Estimated by a model fitted to DFT

1. ferroelectric orthorhombic HfO2, Al_Hf substitutional defect directly beside the Na_i defect: ML-estimated HSE06 (remark: shallow levels aren't counted) +1/0 level below the conduction band minimum 5.4 eV